# Properties predicted by machine learning for materials that may not exist (not first-principles results)

Within ML-DFT-r2SCAN, SrCa2AlN3 (P21/c) is found to have a shear modulus of 48 GPa.